Estimated by a model fitted to DFT

ML-r2SCAN+rVV10 predicts that P63/mmc InGaO3(11-20)/Pm-3m CsBr(100) has a work of separation of 0.5 J/m².
ML-r2SCAN+rVV10 gives I4/mcm Nb5Si3(110)/Pm-3m ThRh3(110) a work of separation of 5.01 J/m².
ML-r2SCAN+rVV10 gives Fm-3m PtSn2(110)/P4/mmm NbIr(110) a work of separation of 3 J/m².
ML-r2SCAN+rVV10 gives TiN(001) on PbO(001) (litharge structure) (remark: this method failed a lab check: a work of adhesion's change between two substrates) a work of separation of 0.53 J/m².
ML-r2SCAN+rVV10 predicts that Pm-3m CoGa(110)/Pnma YScO3(110) (remark: this method failed a lab check: work of separation) has a work of separation of 0.88 J/m².
ML-r2SCAN+rVV10 predicts that Fm-3m ZrC(100)/P63/m LaBr3(11-20) (remark: this method failed a lab check: work of separation) has a work of separation of 0.46 J/m².